Estimates, from a fitted model

Columns: ML-estimated direct band gap [electron-volts]; ML-estimated Debye θ [kelvins]; ML-estimated band gap [electronvolts]
BaTePbSe: 1.5, 170, 1.19
(BaH3NH3)3Bi2Cl9: 4.2, 200, 3.18
Ba4O3: 1.0, 170, 0.97
EuHoAgSe3: 1.6, 200, 1.77
Cs2AgBiI1.93Br4.07: 2.4, 130, 2.18
AgAs15: 0.9, 240, 0.89
Cs3Tb2Zr3Cl21: 4.9, 170, 4.58
NiW0.94Mo0.06O4: 2.9, 440, 2.74
La1.47Bi0.53S3: 1.8, 260, 1.52
Cu4SiHgSe5: 1.1, 220, 1.11
FeNaSe2: 1.1, 190, 0.82
Ge0.11Sn0.89S: 1.3, 220, 1.21
AgTbF4: 6.0, 280, 5.37
Er2Hf2O7: 5.0, 460, 5.02
HoHC2O3: 4.7, 360, 4.30
P2Te3: 0.8, 180, 1.03
CsAsO2: 4.5, 170, 4.01
(BH3NH3)3Pb2Cl9: 4.8, 200, 3.83
P2Cu0.4Mn0.6: 0.9, 600, 0.57
Ge0.85Sn0.15Te: 0.31, 200, 0.60
Cs6Mg6Si3P10: 2.2, 240, 2.03
BaAl0.74Ga1.26O4: 5.7, 380, 5.34
CsBaAsSe4: 2.0, 140, 2.01
Rb2Ge2Pt: 0.9, 180, 0.79